Machine-learning estimates, not calculations

| compound | symmetry | case | method | remark | result |
|---|---|---|---|---|---|
| monoclinic ZrO2 | P21/c | La on Zr's site next to S on O's site | ML-estimated HSE06 | - | binding energy (positive if they attract) (La_Zr(-1) + S_O(0) → La_Zr–S_O(-1)) 0.35 eV |
| Si | - | lattice vacancy complexed with a Cu interstitial defect | ML-predicted HSE06 | - | binding energy (positive if they attract) (Fermi level at the conduction band's bottom) 1.92 eV |
| HfSiO₄ | No. 141 | Br replacing O complexed with Na replacing Hf | ML-predicted HSE06 | shallow levels aren't counted | transition level above valence band (+2/+1) 0.35 eV |
| monoclinic HfO₂ | No. 14 | Zr replacing Hf complexed with a Na interstitial defect | estimated HSE06 | - | binding energy (positive if they attract) (Fermi level at the conduction band's bottom) 0.28 eV |